# A fitted model's guesses for known or invented materials (not simulated directly)

junction between In0.875Ga0.125As and In0.3125Al0.6875As0.125Sb0.875, coherently strained to (001)-oriented InAs0.5625Sb0.4375 | ML-HSE06+SOC (remark: this method failed a lab check) | conduction-band offset (second layer minus the first layer) 1.39 eV
PdPb2/InAs(110) | ML-r2SCAN with HSE06 band edges (remark: this method failed a lab check) | n-type Schottky barrier -0.32 eV
Ga–Ge metallic glass (71 at.% Ga and 29 at.% Ge) | ML-r2SCAN+D3 (remark: a learned potential made the glass) | ΔE_f -0.40 eV per atom
LaRu2(111)/CaO(100) stack | ML-r2SCAN+rVV10 with HSE06 band edges (remark: this method failed a lab check) | n-type Schottky barrier 1.53 eV